Machine-learning estimates, not calculations

α-quartz silicon dioxide (space group P3221), Be_i–F_O center | estimated hybrid DFT (HSE06) | complex binding energy for F_O^• + Be_i^× ⇌ (F_O–Be_i)^• (positive = bound) 3.44 eV
wurtzite GaN (space group P63mc), As on N's site next to La on Ga's site | surrogate hybrid DFT (HSE06) | complex binding energy for p-type limit, E_F = E_v (positive = bound) 0.44 eV